Learned estimates of DFT results for known or invented materials (not calculations).

When MgSiO2(TeO3) [P-1, triclinic] is calculated with ML-r2SCAN+rVV10, the E_f is -2.34 eV per atom.
When a fcc Pt(100)/orthorhombic FeP2(010) stack is calculated with ML-r2SCAN+rVV10 (remark: this method failed a lab check), the work of separation per unit area is 3.75 J/m2.
When c-BN(110) contacted by WRh3 is calculated with ML-r2SCAN with HSE06 band edges (remark: this method failed a lab check), the barrier height Φ_Bn is 3.06 eV.
We ran ML-r2SCAN+U on Sr2Ga2O5 [Pnma, orthorhombic] (remark: without LO-TO splitting) and found that its maximum zone-center phonon frequency (no LO-TO splitting) is 762 cm-1.
When an YSc0.25In0.75O3/NaTa0.5Sb0.5O3 heterostructure, pseudomorphic on YSc0.25In0.75O3(001) is calculated with an ML model of a dielectric-dependent hybrid + SOC (remark: this method failed a lab check), the conduction band step from YSc0.25In0.75O3 to NaTa0.5Sb0.5O3 is -1.06 eV.
When Fm-3m BaSe(100) on R-3m RbLuO2(0001) is calculated with ML-r2SCAN+rVV10 with HSE06 band edges, the valence band step from RbLuO2 to BaSe is -2.09 eV.
We ran ML-r2SCAN+U on SrFe3Cu6Mo3O16 [R3, rhombohedral] and found that its predicted VBM–CBM gap is 0.78 eV.
We ran ML-DFT-HSE06 on RbLi6Re3PdBr22 [P-3, trigonal] and found that its predicted VBM–CBM gap is 1.74 eV.
When cubic Li2S(111) on cubic CrN(100) is calculated with ML-r2SCAN+rVV10 with HSE06 band edges, the valence band step from CrN to Li2S is -1.41 eV.
When TaSi4H28C18S2O8 [P-1, triclinic] is calculated with ML-r2SCAN+U, the K_0 is 12.5 GPa.
When a neutral Co vacancy in Hf2V5Co3Pd [P-42m] (Co-rich) is calculated with ML-DFT-r2SCAN, the energy of formation is 1.92 eV.
When a Pb(001)/RuO2(100) stack is calculated with ML-r2SCAN+rVV10 (remark: this method failed a lab check), the interface separation energy is 1.23 J/m2.
When P-3m1 NiTe2(0001) on C2/c LuNbO4(010) is calculated with ML-r2SCAN+rVV10 (remark: this method failed a lab check), the work of separation per unit area is 0.36 J/m2.
When WTiBi [I4/mmm, tetragonal] is calculated with ML-DFT-r2SCAN, the elastic shear modulus is 26.4 GPa.
When a trifluoramine oxide(1 0 -1) slab [P2_1/c, monoclinic] is calculated with ML-r2SCAN+rVV10, the surface energy is 0.09 J/m2.
When Li8PtAg2 [C2/m, monoclinic] is calculated with ML-DFT-r2SCAN, the ω_p is 5.09 eV.
We ran ML-HSE06 + SOC on an In0.6875Ga0.3125As/Al0.9375Ga0.0625As heterostructure, pseudomorphic on GaAs(001) (remark: this method failed a lab check) and found that its valence band step from Al0.9375Ga0.0625As to In0.6875Ga0.3125As is 0.76 eV.
We ran ML-DFT-r2SCAN on a dilute Fe solute in Pd [Fm-3m] and found that its heat of solution ΔH_sol from the pure element is -0.81 eV.
We ran ML-r2SCAN+rVV10 on a-Sb4Se30Te25Zn41 (remark: a learned potential made the glass) and found that its modulus of elasticity is 34.5 GPa.
We ran ML-r2SCAN and r2SCAN+rVV10 on ZnGa2Te3S [P1] and found that its high-frequency dielectric constant is 8.2.
When an Ir(111)/B-terminated HfB2(0001) stack is calculated with ML-r2SCAN+rVV10 (remark: this method failed a lab check), the interface separation energy is 4.85 J/m2.
We ran ML-GW (G0W0 from r2SCAN) on BiPS3 [Pnma] and found that its predicted VBM–CBM gap is 1.59 eV.
We ran ML-DFT-r2SCAN on CdCON2H4Cl2 [P-1, triclinic] and found that its κ_L (avg., isotopically pure, 300 K, r2SCAN-BTE) is 1.38 W m-1 K-1.
We ran ML-DFT-r2SCAN on a Ca2Rh3Al9(1 1 0) slab [Cmcm, orthorhombic] and found that its surface energy is 1.50 J/m2.
When AgYW2O8 [C2/c, monoclinic] is calculated with ML-DFT-r2SCAN (remark: without LO-TO splitting), the maximum zone-center phonon frequency (no LO-TO splitting) is 919 cm-1.
When Y4InTeS2 [P2/m] is calculated with ML-r2SCAN+rVV10, the ω_p is 3.19 eV.
We ran ML-DFT-r2SCAN on Ba2Sr4P2S3 [R3] and found that its average electron effective mass is 0.54 m0.
When Na2LiCu4AsBr32 [R3, rhombohedral] is calculated with ML-r2SCAN+rVV10, the average electron effective mass is 1.95 m0.
We ran ML-DFT-r2SCAN on the (221) surface of YTaFe2 [Fm-3m] and found that its surface energy is 1.46 J/m2.
When Mn2Rh9Ir [P4/mmm, tetragonal] is calculated with ML-DFT-r2SCAN, the K_0 is 243 GPa.
We ran ML-r2SCAN+rVV10 with HSE06 band edges on Fm-3m NaI(100) on Cmc21 Si2N2O(100) and found that its valence band step from Si2N2O to NaI is 1.73 eV.
We ran ML-r2SCAN, quasi-harmonic to first order on Nb3Pt [Pm-3n] and found that its r²SCAN orientation-averaged coefficient of linear thermal expansion at 300 K is 6.7 ×10⁻⁶ K⁻¹.